## film of Pb(111) on LiCl(001) (rock salt type)
ML-r2SCAN+rVV10 with HSE06 band edges results
Schottky barrier Φ_n: 3.66 eV